Crystal	Functional	Remark	Formation energy per atom (ΔEf) [eV atom⁻¹]
amorphous Si75Y25 oxide	ML-r²SCAN	a learned potential made the glass	-3.12
Mg–Si–Al–La–O glass (17.2 at.% Mg, 11.9 at.% Si, 9.9 at.% Al, 2.1 at.% La and 58.9 at.% O)	ML-r²SCAN	a learned potential made the glass	-3.03
amorphous Se63Al37 oxynitride with 37% N	ML-r²SCAN	a learned potential made the glass	-1.54
amorphous Sb31As9Te60	ML-r2SCAN+D3	a learned potential made the glass	0.02